ML-r²SCAN+rVV10 predicts that amorphous Ge64In18Al18 oxide (remark: a learned potential made the glass) has a modulus of elasticity of 78 GPa.
ML-r²SCAN+rVV10 predicts that a-Hf₀.₄₆Al₀.₄₄Mg₀.₁O₁.₆₈ (remark: a learned potential made the glass) has a modulus of elasticity of 152 GPa.
ML-r²SCAN+rVV10 predicts that amorphous Zn47In29Ga24 oxide (remark: a learned potential made the glass) has a modulus of elasticity of 100 GPa.
ML-r²SCAN+rVV10 predicts that a-Hf₀.₅₄Ta₀.₂₇Si₀.₁₉O₂.₁₃₅ (remark: a learned potential made the glass) has a modulus of elasticity of 110 GPa.
ML-r²SCAN+rVV10 predicts that a-In₀.₄₂Sn₀.₀₈Te₀.₅ (remark: a learned potential made the glass) has a modulus of elasticity of 30.0 GPa.
ML-r²SCAN+rVV10 gives amorphous B36Ga28Si24Sn12 oxide (remark: a learned potential made the glass) a modulus of elasticity of 61 GPa.
ML-r²SCAN+rVV10 gives amorphous Ca67B33 oxide (remark: a learned potential made the glass) a modulus of elasticity of 68 GPa.
ML-r²SCAN+rVV10 gives a-Hf₀.₄₈Zn₀.₁Se₀.₄₂ (remark: a learned potential made the glass) a modulus of elasticity of 81 GPa.
ML-r²SCAN+rVV10 predicts that a-W₀.₁₆Te₀.₂S₀.₃₈H₀.₂₆ (2.327 g/cm3) (remark: a learned potential made the glass) has a modulus of elasticity of 48.5 GPa.
ML-r²SCAN+rVV10 predicts that amorphous Ge52Sn31Nb17 (remark: a learned potential made the glass) has a modulus of elasticity of 71 GPa.
ML-r²SCAN+rVV10 gives a-Si₀.₄₈P₀.₂₆B₀.₁₈Ge₀.₀₈O₂.₀₄ (remark: a learned potential made the glass) a modulus of elasticity of 53 GPa.
ML-r²SCAN+rVV10 gives a-Al₀.₅₇Sc₀.₃₄Si₀.₀₉O₁.₅₄₅ (remark: a learned potential made the glass) a modulus of elasticity of 133 GPa.
ML-r²SCAN+rVV10 gives amorphous Ge22La70Zr8 (remark: a learned potential made the glass) a modulus of elasticity of 36.8 GPa.
ML-r²SCAN+rVV10 predicts that amorphous Si31Al24Ni23Ba22 oxide (remark: a learned potential made the glass) has a modulus of elasticity of 65 GPa.
ML-r²SCAN gives Fe₀.₆₂Ti₀.₂₂P₀.₁₆ amorphous alloy (remark: a learned potential made the glass; the modulus is about 15% above a fully relaxed glass's) a modulus of elasticity of 142 GPa.
ML-r²SCAN+rVV10 predicts that amorphous Si67Co33 oxide (remark: a learned potential made the glass) has a modulus of elasticity of 62 GPa.
ML-r²SCAN+rVV10 gives a-Ge₀.₆₅W₀.₂₈Zn₀.₀₇O₂.₂₁ (remark: a learned potential made the glass) a modulus of elasticity of 40.6 GPa.
ML-r²SCAN+rVV10 predicts that amorphous hafnium-boron-hydrogen (86 at.% Hf, 6 at.% B and 8 at.% H, 2.491 g/cc) (remark: a learned potential made the glass) has a modulus of elasticity of 105 GPa.
ML-r²SCAN+rVV10 predicts that a-Ti₀.₂₃Si₀.₃₉N₀.₀₈H₀.₃ (2.464 g/cm3) (remark: a learned potential made the glass) has a modulus of elasticity of 138 GPa.
ML-r²SCAN+rVV10 predicts that a-SiNbBOxNy (Si:Nb:B = 67:28:5, O:N = 55:45) (remark: a learned potential made the glass) has a modulus of elasticity of 126 GPa.
ML-r²SCAN+rVV10 predicts that a-Si-N-C-H (29 at.% N, 19 at.% C and 8 at.% H, balance Si, 2.528 g/cm3) (remark: a learned potential made the glass) has a modulus of elasticity of 202 GPa.
ML-r²SCAN+rVV10 predicts that a-Hf₀.₃₆Ti₀.₃₃La₀.₃₁O₁.₈₄₅ (remark: a learned potential made the glass) has a modulus of elasticity of 110 GPa.
ML-r²SCAN+rVV10 gives amorphous Sb15Si19Ge11Zr55 (remark: a learned potential made the glass) a modulus of elasticity of 112 GPa.
ML-r²SCAN+rVV10 predicts that amorphous Mo53Al28Ta19 oxide (remark: a learned potential made the glass) has a modulus of elasticity of 57 GPa.
ML-r²SCAN+rVV10 predicts that a-BGeSiOxNy (B:Ge:Si = 60:23:17, O:N = 88:12) (remark: a learned potential made the glass) has a modulus of elasticity of 43.8 GPa.
ML-r²SCAN gives Fe₀.₅₄Mo₀.₁₁B₀.₃₅ amorphous alloy (remark: a learned potential made the glass; the modulus is about 15% above a fully relaxed glass's) a modulus of elasticity of 214 GPa.
ML-r²SCAN+rVV10 predicts that amorphous Ge35S41Se24 (remark: a learned potential made the glass) has a modulus of elasticity of 17.8 GPa.
ML-r²SCAN+rVV10 predicts that a-SiLaWOxNy (Si:La:W = 85:12:3, O:N = 65:35) (remark: a learned potential made the glass) has a modulus of elasticity of 114 GPa.
ML-r²SCAN+rVV10 predicts that a-Hf₀.₆₈Li₀.₁₅Si₀.₁₁B₀.₀₆O₁.₇₄₅ (remark: a learned potential made the glass) has a modulus of elasticity of 125 GPa.
ML-r²SCAN+rVV10 predicts that a-Mg₀.₇₅B₀.₁₈Hf₀.₀₇O₁.₁₆ (remark: a learned potential made the glass) has a modulus of elasticity of 121 GPa.
ML-r²SCAN predicts that Co₀.₆₁Si₀.₁₆B₀.₂₃ amorphous alloy (remark: a learned potential made the glass; the modulus is about 15% above a fully relaxed glass's) has a modulus of elasticity of 201 GPa.
ML-r²SCAN+rVV10 predicts that amorphous Si44C40N16 at 2.359 g/cm³ (remark: a learned potential made the glass) has a modulus of elasticity of 189 GPa.